<!-- TbTlNi4 [F-43m] ML-estimated lattice constant a: 6.9 ångströms -->
Using TiRu2? Its ML-estimated fusion temperature is 1500 K.